Surrogate-model predictions

ML-estimated DFT (r2SCAN) gives Fe migration by the interstitial mechanism in HfSiO4 (I41/amd) (zircon-type, charge +2) a migration barrier of 0.56 eV.
ML-predicted DFT (r2SCAN) predicts that Y migration by the vacancy mechanism in TiO2 (I41/amd) (anatase, on Ti's site, paired with a vacancy of Ti, charge -5) has a migration barrier of 2.23 eV.
ML-estimated hybrid DFT (HSE06) predicts that migration of the Ge interstitial in tetragonal SnO (q=+4) has a migration barrier of 1.19 eV.
surrogate hybrid DFT (HSE06) predicts that Ba substituting for Sn neighboring Zr substituting for Sn (Ba(Sn)–Zr(Sn)) in tetragonal rutile SnO2 has a binding energy (Ba(Sn)⁻¹ + Zr(Sn)⁰ ⇌ (Ba(Sn)–Zr(Sn))⁻¹, > 0 is attractive) of 0.49 eV.
surrogate hybrid DFT (HSE06) gives B on Zn's site next to interstitial Co in zinc-blende ZnS (F-43m) a binding energy (B(Zn)⁺¹ + Co(i)⁺² ⇌ (B(Zn)–Co(i))⁺³, > 0 is attractive) of -0.46 eV.
surrogate hybrid DFT (HSE06) predicts that Sc substituting for Ge neighboring an O monovacancy (Sc(Ge)–V(O)) in argutite (GeO2) has a binding energy (Sc(Ge)⁻¹ + V(O)⁺² ⇌ (Sc(Ge)–V(O))⁺¹, > 0 is attractive) of 1.13 eV.
ML-estimated hybrid DFT (HSE06) gives Fe substituting for Si neighboring the K interstitial (Fe(Si)–K(i)) in quartz (SiO2) (P3_221) a binding energy (Fe(Si)⁰ + K(i)⁺¹ ⇌ (Fe(Si)–K(i))⁺¹, > 0 is attractive) of 0.38 eV.
ML-predicted hybrid DFT (HSE06) gives Cl migration by the vacancy mechanism in ZrSiO4 (I41/amd) (zircon-type, on O's site, paired with a vacancy of O, charge +1) a migration barrier of 4.35 eV.